Machine-learning estimates, not calculations

monoclinic HfO2, beryllium on the hafnium site paired with the hafnium vacancy | estimated HSE06 (remark: shallow levels aren't counted) | ε(-1/-2) above the valence band maximum: 1.72 eV
SiC, I atom at an interstitial site in the +3 charge state, 3C | ML-estimated r2SCAN | activation energy for migration: 3.14 eV